Note: every value here is a machine-learned estimate of the named method's result; none was calculated or measured. Some random noise has been added.

The binding energy (positive if they attract) (between neutral defects) that ML-HSE06 assigns to a substitutional Y dopant paired with an O interstitial in cubic C (Fd-3m, No. 227) is about 3.7 eV.
[ML-HSE06] The pairing energy (neutral defects, positive = bound) for B on Mg's site next to interstitial Au in MgO (Fm-3m) is about 6.8 eV.
Turning to a Si atom occupying a Sc lattice site complexed with a Sb atom occupying a Sc lattice site in C-type scandium oxide, the ML-HSE06 binding energy (positive if they attract) (between neutral defects) amounts to about 0.9 eV.
The ML-HSE06 data give the pair binding energy (neutral pair from neutral constituents, > 0 is attractive) for a defect pair of zirconium-site gallium and nickel at an interstitial site in monoclinic zirconia as 4.81 eV.
The predicted E_bind for neutral pair from neutral constituents (> 0 is attractive) for the (Zn_i + Te_O) complex in rutile germanium dioxide, using ML-HSE06, is -1.0 eV.
The short answer is that the ML-HSE06 binding energy (positive if they attract) (between neutral defects) for Ag on Zr's site next to As on Zr's site in monoclinic ZrO2 (P21/c) is 3.6 eV.
ML-HSE06 predicts the binding energy (positive if they attract) (between neutral defects) for a Fe–Li defect pair (Fe_i–Li_i) in wurtzite OZn (P6_3mc) to be 0.45 eV.
Within the ML-HSE06 approximation, the binding energy for neutral defects (energy released on pairing) for Ru on Hf's site next to interstitial Li in monoclinic HfO2 (P21/c) takes the value about 4.8 eV.
According to ML-HSE06, the binding energy of the complex for neutral pair from neutral constituents (energy cost of separating the pair) for the Ag_i–Si_O center in A-lanthana equals 2.5 eV.
